ML estimates for possibly hypothetical materials

## WCoRu2 (P4/mmm), (110) surface
ML-RPBE results
adsorption energy of OH calculated with the RPBE functional: -0.69 eV

## amorphous SiO2/HfO2 with an oxide layer of 50% W and 50% Zr
ML-r²SCAN results
remark: a learned potential made the glass; this method failed a lab check; the HfO2 is largely crystalline
threshold voltage shift: -0.150 V

## hexagonal potassium cobalt chloride (KCoCl$_3$) (P6$_3$/mmc), for T = 300 K
ML-r2SCAN+U+rVV10 results
lattice contribution to thermal conductivity in the isotopically pure limit: 1.12 W/m-K

## ZrB$_{12}$/BP(110) Schottky contact
ML-r²SCAN results
specific interface energy γ$_i$: 1.90 J m⁻²

## TiSe$_2$/1L PtTe$_2$
ML-r2SCAN+rVV10 with HSE06 band edges results
remark: this method failed a lab check
φ$_{Bn}$: 0.98 eV

## hexagonal titanium (P6$_3$/mmc), isolated Nb solute atom
ML-r²SCAN results
enthalpy of solution from the pure element: 0.39 eV

## monoclinic copper magnesium vanadium oxide (CuMg$_2$V$_2$O$_8$) (P2$_1$/c)
ML-r2SCAN+rVV10, averaged at 300 K results
direction-averaged hole mass: 12.0 m₀

## a-SiO$_2$/a-HfO$_2$ interface with V–La oxide interlayer (cation ratio 75:25)
ML-r²SCAN results
remark: a learned potential made the glass; this method failed a lab check; the HfO2 is largely crystalline
threshold voltage shift: -0.323 V

## film of Mo(110) on 4H-type SiC(10−10)
ML-r2SCAN+rVV10 with HSE06 band edges results
φ$_{Bn}$: 1.56 eV

## junction between BaTiO$_3$ and LaScO$_3$ on SrTiO$_3$(001)
an ML model of a dielectric-dependent hybrid with spin–orbit coupling results
remark: this method failed a lab check
valence band lineup (first layer measured from the second layer): 0.22 eV

## KTi2As2O (I4/mcm), neutral O vacancy, O-rich
ML-r²SCAN results
formation energy: 6.09 eV

## P63/mmc PdTe(0001) on R-3m Sb2Te2Se(0001)
ML-r2SCAN+rVV10 results
remark: this method failed a lab check
work of separation: 0.54 J m⁻²